Predictions of a model fitted to DFT (not first-principles results).

compound, theory, remark, work of separation W_sep [J/m^2]
HfGeO₄(001) with a tetragonal ZrO₂(100) overlayer, ML-r²SCAN+rVV10, this method failed a lab check, 1.63
LaBO₃(100) with a Ti(0001) overlayer, ML-r²SCAN+rVV10, this method failed a lab check, 1.96